Output of a DFT surrogate for real and hypothetical materials (not first-principles results)

ML-r2SCAN+rVV10 run on amorphous Sc63Sn22Al15 oxide (remark: a learned potential made the glass) finished: mean coordination of the cations = 5.71